{"compound": "B2S4Sn", "space_group": "P21/c", "method": "ML-r2SCAN", "energy offset between the first and second valence bands [eV]": 0.050}
{"compound": "FeGa3Al3", "space_group": "P63/m", "method": "ML-r2SCAN", "volume-normalized absorption cross section of a small nanosphere in water (700–1350 nm) [μm²/μm³]": 2.33}
{"compound": "(013) ordered Ge0.125Sn0.875O2 surface", "space_group": "Immm", "system": "from the bulk band edges", "method": "ML-r2SCAN", "electron affinity (EA) [eV]": 6.32}
{"compound": "AlV6W5", "space_group": "Immm", "method": "ML-r2SCAN", "absorptive part of the interband relative permittivity at 1 eV": 55.7}